| Formula | Symmetry | Theory | Result |
|---|---|---|---|
| SiF₃ | R3̄ | ML-r2SCAN+rVV10 shifted to the HSE06 gap | direct absorption edge (α = 1 μm⁻¹) 7.57 eV |
| LiCa3Mg2Mn2H14 | P2/c | ML-r²SCAN | formation energy with SOC -0.40 eV atom⁻¹ |
| Sr₂BaTe₃ (strontium barium telluride) | P3₁ | ML-HSE | predicted lowest direct energy gap with spin–orbit effects 2.51 eV |
| In2SnSiAs4 | I-4 | ML-r²SCAN | ħω_p (max) 1.03 eV |
| Y₄Pt₃Cu intermetallic | P4/mmm | ML-r²SCAN | quasi-static Q_LSPR (−ε1/ε2) at 633 nm 0.48 |
| Pd4CuGaAs | P4/mmm | ML-r²SCAN | 12 component of the elastic stiffness tensor in Voigt notation 136 GPa |
| ordered Sr₁.₅Ba₁.₅Mo₂ | Amm2 | ML-r²SCAN | crystal binding energy relative to isolated atoms 3.22 eV atom⁻¹ |
| NbOBr3 | P212121 | ML-r²SCAN | ⟨ħω_LO⟩ 44.7 meV |